formula  space group  functional  conduction spin splitting [meV]
beta-NaFeO2-type MgSnN₂  -  ML-r²SCAN + SOC  0.0
orthorhombic Cs₂RbLaSb₂  Ibam, #72  ML-r²SCAN + SOC  0.0
triclinic Sr₅V₄Bi₂P₂SeO₂₆  P-1, #2  ML-r²SCAN + SOC  0.0
monoclinic HfMgSeO₂  C2, #5  ML-r²SCAN + SOC  11.6
orthorhombic Li₄Mg(BO₃)₂  Fmm2, #42  ML-r²SCAN + SOC  0.0
Ga2SiS5  C2221  ML-r²SCAN + SOC  0.0
trigonal Ba₃P₂Se₈  P-3m1, #164  ML-r²SCAN + SOC  0.0
cubic FrPaS₃  Pm-3m, #221  ML-r²SCAN + SOC  0.0
CaMg7Zn4O12  P3m1  ML-r²SCAN + SOC  0.0
monoclinic CaH₃SeBr₃  Cm, #8  ML-r²SCAN + SOC  0.2
Sr2Ca3H10  C2/m  ML-r²SCAN + SOC  0.0
monoclinic GeH₂Cl₂  P2₁, #4  ML-r²SCAN + SOC  15.2
FrCl  Pm-3m  ML-r²SCAN + SOC  0.0
monoclinic K₂SrScTa₂BiO₁₀  P2₁/c, #14  ML-r²SCAN + SOC  0.0
Se18H14F4I2Y4  C2/m  ML-r²SCAN + SOC  0.0
Al2SeS2  I41md  ML-r²SCAN + SOC  0.0
C15Na13AtN2S4  P-1  ML-r²SCAN + SOC  0.0
In4Ni3F10  I4/mmm  ML-r²SCAN + SOC  0.0
triclinic Cs₂ZrTlPdF₁₁  P-1, #2  ML-r²SCAN + SOC  0.0
monoclinic (Ge₂H₆)(HPO₃F)₂  C2/c, #15  ML-r²SCAN + SOC  0.0
monoclinic CsLiBeH₄  P2₁/m, #11  ML-r²SCAN + SOC  0.0
monoclinic Sr₂SnTe₂S₂  P2₁/m, #11  ML-r²SCAN + SOC  0.0
monoclinic K₂AcAlTe₄  P2/m, #10  ML-r²SCAN + SOC  0.0
Ca6Bi2AsNb  P21/c  ML-r²SCAN + SOC  0.0
hexagonal Cs₄Li₂SbAs  P-6m2, #187  ML-r²SCAN + SOC  0.0
tetragonal CdAl₂SnAs₄  I-42m, #121  ML-r²SCAN + SOC  0.0
orthorhombic K₂LiAlO₃  Cmme, #67  ML-r²SCAN + SOC  0.0
MgGa2TeO6  C2/c  ML-r²SCAN + SOC  0.0
monoclinic C₆H₁₈Br₂N₂O₂Zn  P2₁, #4  ML-r²SCAN + SOC  0.0
Ba2SeO3F4  Cc  ML-r²SCAN + SOC  0.0
orthorhombic BaGaON  Pca2₁, #29  ML-r²SCAN + SOC  0.0
monoclinic TlSnClF₂  P2₁/m, #11  ML-r²SCAN + SOC  0.0